Surrogate-model predictions

compound	symmetry	case	theory	remark	result
rutile germanium dioxide	P4_2/mnm	C_i-Cu_Ge	ML-predicted hybrid DFT (HSE06)	-	binding energy (positive if they attract) (Cu_Ge(-2) + C_i(+4) → Cu_Ge–C_i(+2)) 4.63 eV
A-lanthanum oxide	-	Ti_La-C_O	estimated hybrid DFT (HSE06)	-	binding energy (positive if they attract) (C_O(-1) + Ti_La(+1) → C_O–Ti_La(0)) 1.07 eV
3C-silicon carbide	-	V_C-P_C	ML-hybrid DFT (HSE06)	-	binding energy (positive if they attract) (Fermi level at mid-gap) -0.53 eV
C	Fd-3m	Se on C's site next to interstitial H	surrogate hybrid DFT (HSE06)	shallow levels aren't counted	transition level below conduction band (0/-1) 0.24 eV